Surrogate-model predictions

ML-r2SCAN+rVV10 predicts that RbSmO2(0001) deposited on Bi2O2Te(101) has an ideal work of separation (W_sep) of 0.4 J/m2.